Approximate values from a learned model for materials that may not exist (not simulated directly).

| crystal | symmetry | method | imaginary part of the dielectric constant due to interband transitions at 2 eV |
|---|---|---|---|
| Sn3Pd2Mg4 | C2/m | ML-DFT-r2SCAN | 17.6 |
| NiY2Sb | Amm2 | ML-DFT-r2SCAN | 16.8 |